Approximate values from a learned model for real and hypothetical materials (not simulated directly).

At the ML-DFT (r2SCAN) level, the (10-1) facet of YAs15O24 (space group Pm, #6) shows a surface energy γ of 0.2 J m⁻². At the ML-DFT (r2SCAN) level, Ca3Zr3MoN8 (space group R-3m, #166) shows an estimated bandgap of 0.6 eV. At the ML-DFT (r2SCAN) level, the (001) facet of NiCdPtO4 (space group P4122, #91) shows a surface energy γ of 1.5 J m⁻². According to ML-r2SCAN+U and HSE06, Sc2AlFeAu4O12 (space group C2/c, #15) has an electronic dielectric constant of 5.7. At the ML-r2SCAN+rVV10 level, the (100) facet of ZrTa5Ru6 (space group I4/m, #87) shows an E_vac − EF of 4.2 eV. According to ML-DFT (r2SCAN), Sr2Al20Fe6O41 (space group P-3c1, #165) has a compression modulus of 211 GPa. At the ML-hybrid DFT (HSE06) level, Rb2LiVSe4 (space group Fddd) shows an estimated bandgap of 2.0 eV. At the ML-r2SCAN with HSE06 band edges level, the tungsten diphosphide/zinc oxide (0001) metal-semiconductor junction (remark: this method failed a lab check) shows an Ec − EF at the interface of -0.2 eV. At the ML model of a dielectric-dependent hybrid with spin–orbit coupling level, the KNbxSb1−xO3 (x = 0.75)–LaGaxSc1−xO3 (x = 0.25) heterointerface, strained to Ca0.5Pb0.5Zr0.5Ge0.5O3 (001) (remark: this method failed a lab check) shows a valence band offset of KNb0.75Sb0.25O3 with respect to LaGa0.25Sc0.75O3 of -0.2 eV. According to ML-DFT (r2SCAN), a crystalline NiMoN2 electrode on hafnium oxide (remark: a learned potential made the glass; this method failed a lab check) has a Φm,eff of 4.2 eV. At the ML-DFT (r2SCAN) level, Li7Ti3N6 (space group P-31m) shows an estimated bandgap of 0.0 eV. At the ML-r2SCAN+rVV10 level, hexagonal Pt2B(0001)/tetragonal InGaP2(112) [zincblende (110)] (remark: this method failed a lab check) shows a work of separation per unit area of 2.4 J m⁻². At the ML-DFT (r2SCAN) level, Ta3Ni3Ge3Mo3P (space group Imm2, #44) shows a compression modulus of 225 GPa. At the ML-DFT (PBEsol) level, Al3Si3Ir4Au (space group Cmcm) shows an intrinsic resistivity at 300 K of 26 μΩ-cm. According to ML-DFT (r2SCAN), amorphous Si0.85La0.15Ox (remark: a learned potential made the glass) has a static relative permittivity of 6.1. According to ML-r2SCAN with HSE06 band edges, a Cr atom occupying a vanadium lattice site in Pt2VS6 (space group P-1, #2) (remark: further charges may be stable) has a (0/−1) thermodynamic transition level above the valence band edge of 0.7 eV.